Estimates, from a fitted model

# ML-estimated longitudinal speed of sound [km/s]; ML-estimated modulus of elasticity [GPa]; ML-estimated indentation hardness [GPa]; ML-estimated Debye θ [K]; ML-estimated formation enthalpy [eV/atom]
MgH2C 7.3, 75, 3.40, 630, -0.20